Rough figures, taken from calculations and perturbed at random.

Based on approximate HSE06, the segregation energy (from the interior of GaAs) for Al- or Ga-site Si at the Al$_{0.5}$Ga$_{0.5}$As-on-GaAs(001) interface (1.56×10¹⁴/cm²) is estimated at -0.1 eV.
Within the approximate r2SCAN+rVV10 with HSE06 band edges approximation, the conduction offset (film less substrate) for a BaZrO$_{3}$(100)/TeO$_{3}$(10$\bar{1}$1) stack takes the value about 2.91 eV.
For an interfacial Fe impurity occupying the Al, Ga or In site in the In$_{0.5}$Al$_{0.5}$As-on-In$_{0.5}$Ga$_{0.5}$As(001) heterostructure (1.44×10¹⁴/cm²), we find the approximate r2SCAN segregation energy (from the interior of In0.5Al0.5As) to be about 0.01 eV.
The table lists the approximate HSE06 transition level above valence band (+2/+1) for vanadium in an interstitial position paired with substitutional gold in Si (silicon) as about 0.2 eV.
Turning to a bilayer with MoTeS on top of WSeTe (remark: unreliable, as it has next to no gap; this method failed a lab check: barrier for holes), the approximate r2SCAN+rVV10 with HSE06 band edges hole barrier from the lower sheet into the upper amounts to 1.23 eV.
With exchange and correlation described by approximate r2SCAN, the migration barrier (in all three dimensions) for Mg migration by the vacancy mechanism in GaAs (F-43m, zinc-blende, on Ga's site, paired with a vacancy of Ga, charge -4) (remark: The guest and the vacancy have formal charges of one sign, so they may repel, and be kept together only by the definition; In r2SCAN a form with the empty site further from the guest, or the host further rearranged, lies up to 0.2 eV below the lowest compact form; The r2SCAN search in 216 sites also met a path whose top is at only about 1.8 eV) is 1.88 eV.
For O in place of P at the interface of In0.5Al0.5P on In0.5Ga0.5P(001) (1.55×10¹⁴ per cm²), approximate r2SCAN gives the shift of the band offsets (In0.5Al0.5P less In0.5Ga0.5P) as 0.03 eV.
For the segregation energy per defect of a Σ9(114) grain boundary in W, second form, with Cl in hole 2 and Cl for its roomy atom, approximate HSE06 (Ansatz, on a learned potential's structure, mesh ang: 24) yields -3.16 eV.
Next is a bilayer with HfS$_{2}$ on top of MoSi$_{2}$N$_{4}$ (remark: this method failed a lab check: barrier for holes), where approximate r2SCAN+rVV10 with HSE06 band edges puts the hole barrier from the lower sheet into the upper at about 0.8 eV.
The approximate HSE06 data give the binding energy (positive if they attract) (Fermi level at the valence band's top) for nitrogen in an interstitial position paired with a carbon-on-silicon antisite in 4H-silicon carbide (remark: the host may rearrange around C_Si–N_i(+3); C_Si–N_i can rearrange into a lower defect; N_i can rearrange into a lower defect) as 3.5 eV.
